Rough figures, taken from calculations and perturbed at random

Within approximate hybrid DFT (HSE06), the P-B pair (P_Si–B_Si) in β-trisilicon tetranitride (remark: some electrons of B_Si–P_Si(-4) may be the host's own; B_Si–P_Si(-4) may not be converged; some electrons of P_Si(-3) may be the host's own) is found to have a binding energy (positive if they attract) (B_Si(-1) + P_Si(-3) → B_Si–P_Si(-4)) of -1.43 eV. The vacancy-Si pair (Vac_Hf–Si_Hf) in hafnium(IV) oxide (HfO₂) (Pca2₁, no. 29) was studied in approximate hybrid DFT (HSE06) (remark: the host may rearrange around Si_Hf–v_Hf(-2); v_Hf can rearrange into a lower defect), where its binding energy (positive if they attract) (Si_Hf(0) + v_Hf(-2) → Si_Hf–v_Hf(-2)) equals 1.52 eV. Within approximate hybrid DFT (HSE06), C on B's site next to C on N's site in h-BN (P63/mmc) is found to have a binding energy (positive if they attract) (C_B(+1) + C_N(-1) → C_B–C_N(0)) of 3.01 eV. Within approximate hybrid DFT (HSE06), Ca on Zr's site next to Hf on Zr's site in monoclinic ZrO2 (P21/c) is found to have a binding energy (positive if they attract) (Fermi level at the conduction band's bottom) of -0.03 eV. The Zr-Hf pair (Zr_Al–Hf_Al) in α-aluminum(III) oxide was studied in approximate hybrid DFT (HSE06), where its binding energy (positive if they attract) (Hf_Al(+1) + Zr_Al(+1) → Hf_Al–Zr_Al(+2)) equals -0.31 eV. Sn on Si's site next to a vacancy of Si in diamond cubic Si (Fd-3m) was studied in approximate hybrid DFT (HSE06), where its binding energy (positive if they attract) (Fermi level at mid-gap) equals 1.73 eV. Within approximate hybrid DFT (HSE06), the Na-Ge pair (Naᵢ–Ge_Si) in α-quartz silicon(IV) oxide is found to have a binding energy (positive if they attract) (between neutral defects) of 1.31 eV. The O-Al pair (Oᵢ–Al_Y) in bixbyite yttrium sesquioxide was studied in approximate hybrid DFT (HSE06), where its binding energy (positive if they attract) (Al_Y(+1) + O_i(+1) → Al_Y–O_i(+2)) equals 0.73 eV. Within approximate hybrid DFT (HSE06), the Si-Be pair (Si_Ga–Be_Ga) in CuAu-type In₀.₅Ga₀.₅As (ordered alloy phase) (remark: Be_Ga–Si_Ga(0) can rearrange into a lower defect) is found to have a binding energy (positive if they attract) (Fermi level at the valence band's top) of 0.02 eV. The F-C pair (F_N–C_N) in wurtzite gallium mononitride was studied in approximate hybrid DFT (HSE06), where its binding energy (positive if they attract) (C_N(-1) + F_N(+2) → C_N–F_N(+1)) equals 1.15 eV. The Ge-Ca pair (Ge_Al–Ca_Al) in wurtzite aluminium nitride (P6₃mc, no. 186) was studied in approximate hybrid DFT (HSE06), where its binding energy (positive if they attract) (Ca_Al(-1) + Ge_Al(+1) → Ca_Al–Ge_Al(0)) equals 0.34 eV. The S-N pair (S_O–N_O) in zincite (zinc monoxide) was studied in approximate hybrid DFT (HSE06) (remark: N_O–S_O can rearrange into a lower defect), where its binding energy (positive if they attract) (N_O(0) + S_O(0) → N_O–S_O(0)) equals 0.88 eV.